Rough figures, taken from calculations and perturbed at random

1. 4H-silicon carbide, S$_\text{C}$–P$_\text{Si}$ complex: approximate HSE06 pair binding energy (> 0 is attractive) for P$_\text{Si}^{•}$ + S$_\text{C}^{••}$ → (P$_\text{Si}$-S$_\text{C}$)$^{•••}$ -1.89 eV